Task: estimate the ML-r²SCAN result for SrAs2O6 (space group C222).
Answer: high-frequency dielectric constant 3.08

Task: estimate the ML-r²SCAN result for NaCu2TaTe2S2 (space group P2).
Answer: ε_elec from r2SCAN 5.79

Task: estimate the ML-r²SCAN result for CdPtO3 (space group Pnma).
Answer: high-frequency dielectric constant 8.9

Task: estimate the ML-HSE06 result for bismuth indate (space group Cm).
Answer: high-frequency dielectric constant 4.86

Q: What does ML-r²SCAN give for Al3Si36BC36 (space group P21/c)?
A: The high-frequency dielectric constant is 7.04.

Task: estimate the ML-HSE06 result for Mg2BN2Br (space group C2/c).
Answer: high-frequency dielectric constant 3.45

Q: What does ML-r2SCAN+U and HSE06 give for MgFe2AgGe4O12 (space group C2/c)?
A: The high-frequency dielectric constant is 3.67.

Task: estimate the ML-r2SCANh result for Na2IO4 (space group P-62m).
Answer: high-frequency dielectric constant 2.89

Task: estimate the ML-r²SCAN result for PbCd2F8 (space group P2/c).
Answer: high-frequency dielectric constant 2.73

Task: estimate the ML-HSE06 result for Sr2LaCoO5 (space group C2).
Answer: high-frequency dielectric constant 4.21

Q: What does ML-r²SCAN give for Rb4Sc3Se5S3 (space group P-1)?
A: The ε_elec from r2SCAN is 4.89.

Task: estimate the ML-HSE06 result for BaSr2In2O6 (space group I4mm).
Answer: high-frequency dielectric constant 3.74